Surrogate-model predictions

Task: estimate the ML-predicted HSE06 result for C on Zn's site next to a vacancy of S in zinc-blende ZnS.
Answer: binding energy with the Fermi level at mid-gap 1.52 eV

Task: estimate the ML-predicted HSE06 result for a nearest-neighbor pair of a Zn_Ga substitution and substitutional Mn on the In sublattice in crystalline InGaZnO4, with Ga and Zn ordered in rows.
Answer: complex binding energy with E_F at the conduction band's bottom 0.06 eV